{"formula": "tetragonal VS(PS4)", "sg": "No. 85", "case": "missing vanadium atom (Va_V)", "xc": "ML-r2SCAN+rVV10 with HSE06 band edges", "remark": "further charges may be stable", "donor level (0/+1) above E_v [eV]": 0.43}
{"formula": "tetragonal AgCuAl2Se4", "sg": "No. 121", "xc": "ML-r²SCAN", "conduction-band effective mass [m0]": 0.161}
{"formula": "orthorhombic Ra2ZnAs2", "sg": "No. 72", "xc": "ML-HSE", "predicted VBM–CBM gap [eV]": 1.21}
{"formula": "triclinic Ga7AlO12", "sg": "No. 2", "case": "substitutional Mg impurity at the Ga site (Mg_Ga)", "xc": "ML-HSE", "remark": "further charges may be stable", "acceptor ionization energy (-1/0) [eV]": 0.77}
{"formula": "monoclinic K2GeTeS2", "sg": "No. 12", "xc": "ML-r2SCAN+rVV10", "predicted VBM–CBM gap [eV]": 1.68}
{"formula": "SrNb4O6(001)/TiNiSn(110) contact", "xc": "ML-r2SCAN+rVV10 with HSE06 band edges", "remark": "this method failed a lab check", "n-type barrier height [eV]": 0.10}
{"formula": "tetragonal MgCdSe2", "sg": "No. 122", "case": "neutral missing Se atom (v_Se), Se-rich conditions", "xc": "ML-r2SCAN+rVV10", "formation energy E_f [eV]": 3.50}
{"formula": "orthorhombic AuPt4Bi12", "sg": "No. 44", "xc": "ML-r2SCAN+rVV10", "shear modulus G [GPa]": 23.8}
{"formula": "crystalline MgAlN2 on amorphous Al2O3 with 4.5 O/nm² between them", "xc": "ML-r²SCAN", "remark": "a learned potential made the glass", "unrelaxed work of adhesion [J m⁻²]": 3.24}
{"formula": "orthorhombic BiGeP4", "sg": "No. 55", "case": "(100) facet", "xc": "ML-r²SCAN", "ionisation energy [eV]": 5.01}
{"formula": "tetragonal Cs8ZnIn10", "sg": "No. 126", "case": "temperature: 300", "xc": "ML-r²SCAN", "isotropic average of the lattice thermal conductivity tensor at 300 K without isotopic disorder (phonon Boltzmann equation, r2SCAN meta-GGA) [W m-1 K-1]": 0.245}
{"formula": "orthorhombic UGa2", "sg": "No. 65", "case": "(010) facet", "xc": "ML-RPBE", "RPBE adsorption energy of N [eV]": -0.88}
{"formula": "orthorhombic Ba3Al2N4", "sg": "No. 52", "case": "Cu in an interstitial position (Cu_i)", "xc": "an ML model of the study of a defect (r2SCAN+rVV10, against HSE06's band edges)", "remark": "further charges may be stable", "defect formation energy at mid-gap under the most favorable growth conditions [eV]": 1.96}
{"formula": "monoclinic Hf2Ga4Cu4Se9S", "sg": "No. 5", "xc": "ML-HSE", "high-frequency relative permittivity": 7.14}
{"formula": "Y3Zn2Al4", "sg": "P1", "xc": "ML-r²SCAN", "enthalpy of formation [eV atom⁻¹]": -0.50}
{"formula": "Ba6PuO8", "sg": "Fm-3m", "xc": "ML-r2SCAN+U", "remark": "without LO-TO splitting", "highest optical phonon frequency at Γ [cm-1]": 489}